Estimated by a model fitted to DFT

Q: What does estimated r²SCAN+rVV10 give for Pm-3m LuPd(100) on Fm-3m Co2MnGe(111)?
A: The separation work is 4.18 J/m2.

Q: What does estimated r²SCAN+rVV10 give for TaN (10-10) [P-6m2] deposited on RbCl (100) [Fm-3m] (remark: this method failed a lab check: work of separation)?
A: The separation work is 0.26 J/m2.

Q: What does estimated r²SCAN+rVV10 give for I41/amd Mo2N(101) on Fm-3m Ar(110) (remark: this method failed a lab check: work of separation)?
A: The separation work is 0.26 J/m2.

Q: What does estimated r²SCAN+rVV10 give for TiO (001) [C2/m] deposited on Be (0001) [P63/mmc]?
A: The separation work is 2.44 J/m2.